A machine-learned model estimated all of the following values to approximate the stated functional; they are not calculations or measurements. Some random noise has been added.

Property: pair dissociation energy (energy needed to split the neutral pair into isolated neutral defects); system: zinc-blende AlAs with substitutional Te on the As site sitting right next to an extra Ru atom between lattice sites; ML-HSE06 value: about 0.5 eV.
The ML-HSE06 result for the pair binding energy of substitutional Na on the Ti site immediately neighbouring interstitial Pt in SrTiO3 (I4/mcm) (remark: all defects neutral) is 4.9 eV.
In the ML-HSE06 description of the Fe interstitial and one Cl atom in place of a host O atom on neighbouring sites in SnO, the neutral complex binding energy is 0.19 eV.
The ML-HSE06 number for the pair dissociation energy (energy needed to split the neutral pair into isolated neutral defects) of the 1NN complex of the Al_i defect with interstitial Ni in θ-Al2O3 is about -0.1 eV.
Evaluating the complex binding energy (sum of the two neutral formation energies minus that of the neutral pair) for an interstitial H atom next to the Y_Zn substitutional defect in wurtzite ZnO with ML-HSE06 gives 0.4 eV.
At the ML-HSE06 level, the defect-pair binding energy (all species neutral, positive for attraction) for Sr occupying one Al site and the F-on-O substitution side by side in Al2O3 (C2/m) is 5.9 eV.
Result for an empty Si lattice site and the Bi_Si substitutional defect on neighbouring sites in SiO2 (P3221) (remark: all defects neutral), ML-HSE06 level, defect-defect binding energy: 6.2 eV.
Here the pair stabilization energy (energy saved by combining two neutral defects into a neutral complex) for a defect pair in ZnS (F-43m) with one vanadium atom in an interstitial position next to Li occupying one Zn site is given by ML-HSE06 as 3.9 eV.
Applied to an added H atom on top of the layer as a nearest neighbour of the Cu adatom in monolayer MoTe2, ML-HSE06 gives the neutral-state binding energy as 1.1 eV.
